Machine-learning estimates, not calculations

compound & space group & case & functional & remark & result \\
\hline
SiC & F-43m & As migration by the interstitial mechanism, 3C, charge +2 & ML-predicted r²SCAN & - & migration barrier 2.77 eV \\
monoclinic HfO2 & P21/c & Ca on Hf's site next to Se on O's site & ML-estimated HSE06 & - & binding energy (positive if they attract) (Ca_Hf(0) + Se_O(+2) → Ca_Hf–Se_O(+2)) 2.88 eV \\
α-Al2O3 & R-3c & B on Al's site next to K on Al's site & ML-HSE06 & - & binding energy (positive if they attract) (B_Al(0) + K_Al(0) → B_Al–K_Al(0)) 1.59 eV \\
monoclinic ZrO2 & P21/c & Ag on Zr's site next to I on O's site & ML-estimated HSE06 & - & binding energy (positive if they attract) (Ag_Zr(0) + I_O(+1) → Ag_Zr–I_O(+1)) 2.11 eV \\
gallium(III) nitride & - & defect pair of an O dopant on a N site and Na at an interstitial site & ML-predicted HSE06 & - & binding energy (positive if they attract) (O_N(+1) + Na_i(+1) + 2 e⁻ → O_N–Na_i(0)) -0.22 eV \\
β-gallia & C2/m & defect pair of Cu at an interstitial site and an O self-interstitial & ML-predicted HSE06 & - & binding energy (positive if they attract) (Cu_i(+2) + O_i(+1) → Cu_i–O_i(+3)) -0.54 eV \\
silicon & - & defect pair of substitutional Mo and Cu at an interstitial site & ML-predicted HSE06 & shallow levels aren't counted & transition level above valence band (+3/+2) 0.03 eV \\
cubic scandium(III) oxide & Ia-3 & defect pair of a La dopant on a Sc site and a Mg dopant on a Sc site & surrogate HSE06 & - & binding energy (positive if they attract) (La_Sc(0) + Mg_Sc(0) → La_Sc–Mg_Sc(0)) 0.37 eV \\
ordered Hf0.5Zr0.5O2 & Pc & defect pair of a La dopant on a Hf site and a S dopant on an O site, an ordered alloy & estimated HSE06 & - & binding energy (positive if they attract) (La_Hf(-1) + S_O(0) → La_Hf–S_O(-1)) 0.24 eV \\
bixbyite In2O3 & Ia-3 & F on O's site next to Ga on O's site & ML-predicted HSE06 & - & binding energy (positive if they attract) (between neutral defects) 1.15 eV \\
alpha-quartz germanium oxide & - & defect pair of an Al dopant on a Ge site and a Ti dopant on a Ge site & estimated HSE06 & - & binding energy (positive if they attract) (Al_Ge(-1) + Ti_Ge(0) → Al_Ge–Ti_Ge(-1)) -0.03 eV \\